# Approximate values from a learned model for real and hypothetical materials

monoclinic Y₂CoTi₂N₅ (yttrium cobalt titanium nitride) in Cm by ML-r2SCAN => spin polarisation of the current -21 %
monoclinic PdCr₂Pt₆ intermetallic in C2/m by ML-r2SCAN => spin polarisation of the current 4 %
TaMnGa in Imma by ML-r2SCAN => spin polarisation of the current 6 %
RuPd5Ga in P4/mmm by ML-r2SCAN => spin polarisation of the current 21 %
Ni3GeSb in Pnma by ML-r2SCAN => spin polarisation of the current 20 %
Y4Ru2Rh in R-3m by ML-r2SCAN => spin polarisation of the current 3 %
Ti5TcCr6 in P6/mmm by ML-r2SCAN => spin polarisation of the current -6 %
orthorhombic MgMnSbRhW₂ in Amm2 by ML-r2SCAN => spin polarisation of the current 6 %
orthorhombic FeRu₁₄Ir intermetallic in Amm2 by ML-r2SCAN => spin polarisation of the current -1 %
tetragonal Ti₂V₅Fe₁₀Mo intermetallic in P4/mmm by ML-r2SCAN => spin polarisation of the current 23 %
orthorhombic V₂FeMn₅ intermetallic in Pbam by ML-r2SCAN => spin polarisation of the current 55 %
cubic Zn₄Ni₂RuC₅ (zinc nickel ruthenium carbide) in Fm-3m by ML-r2SCAN => spin polarisation of the current 11 %
tetragonal IrPdNi₆ intermetallic in P4/mmm by ML-r2SCAN => spin polarisation of the current 34 %
tetragonal CMn₂Co in P4/mmm by ML-r2SCAN => spin polarisation of the current 29 %
tetragonal TaCrAu₄ intermetallic in P4/mmm by ML-r2SCAN => spin polarisation of the current 0 %
tetragonal Al₆Cr₂Ir₃PtRh₉ in P4/mmm by ML-r2SCAN => spin polarisation of the current -6 %
orthorhombic MnPd₃Zn intermetallic in Cmcm by ML-r2SCAN => spin polarisation of the current 35 %
orthorhombic NbCrFe₂B₂ (niobium chromium iron boride) in Cmmm by ML-r2SCAN => spin polarisation of the current 8 %
Ni5AlSi in P4/mmm by ML-r2SCAN => spin polarisation of the current 7 %
Co4BSe8 in F-43m by ML-r2SCAN => spin polarisation of the current -21 %
Fe3PbSn in R-3m by ML-r2SCAN => spin polarisation of the current 67 %
tetragonal Ta₄Co₂AsO₁₆ in P4/nmm by ML-r2SCAN => spin polarisation of the current -98 %
hexagonal FePt₆B₂ (iron platinum boride) in P-6m2 by ML-r2SCAN => spin polarisation of the current 27 %
cubic Mn₃AuO (manganese gold oxide) in Pm-3m by ML-r2SCAN => spin polarisation of the current 27 %